Estimates for ideal, clean interfaces

Compound & Theory & Remark & Work of separation W$_{sep}$ [J/m^2] \\
\hline
Fd-3m LuIr2(111) on P63/mmc MoSe2(0001) & ML-predicted r2SCAN+rVV10 & this method failed a lab check: work of separation & 1.2 \\
P$\bar{6}$m2 GaSe(0001) covered by R$\bar{3}$m Ge$_{4}$As$_{2}$Te$_{7}$(0001) & ML-predicted r2SCAN+rVV10 & - & 0.2 \\
R$\bar{3}$c LaAlO$_{3}$(11$\bar{2}$0) covered by Pm$\bar{3}$m Cu$_{3}$Au(100) & ML-predicted r2SCAN+rVV10 & this method failed a lab check: work of separation & 1.2 \\
P6$_{3}$/mmc LaSeF(0001) covered by R$\bar{3}$m RbHoS$_{2}$(0001) & ML-predicted r2SCAN+rVV10 & - & 1 \\
Be(0001) on LiTaO3(11−20) (lithium niobate structure) & ML-predicted r2SCAN+rVV10 & this method failed a lab check: a work of adhesion's change between two substrates & 1.3 \\
P42/mnm IrO2(101) on I4/mmm NbPd3(001) & ML-predicted r2SCAN+rVV10 & - & 4.7 \\
R$\bar{3}$m RbLaSe$_{2}$(0001) covered by P2$_{1}$/m In$_{6}$S$_{7}$(001) & ML-predicted r2SCAN+rVV10 & - & 0.3 \\
F$\bar{4}$3m InP(110) covered by R3m CsGeI$_{3}$(11$\bar{2}$0) & ML-predicted r2SCAN+rVV10 & - & 0.3 \\
P-43m Cu3NbS4(110) on Fm-3m Mg2Sn(110) & ML-predicted r2SCAN+rVV10 & - & 0.8 \\
Pm$\bar{3}$m ScPt(110) covered by P6$_{3}$/mmc Mg(10$\bar{1}$0) & ML-predicted r2SCAN+rVV10 & - & 1.9 \\
NiAl(110) bonded to rock salt-type KBr(001) & ML-predicted r2SCAN+rVV10 & this method failed a lab check: a work of adhesion's change between two substrates & 0.4 \\
C2/m Al$_{2}$O$_{3}$(100) covered by I4$_{1}$/amd TaBO$_{4}$(110) & ML-predicted r2SCAN+rVV10 & - & 0.9 \\